formula & theory & remark & ideal work of separation (W_sep) [J/m²] \\
\hline
AlN(10-10) covered by MgO2H2(0001) & ML-r2SCAN+rVV10 & this method failed a lab check & 1.12 \\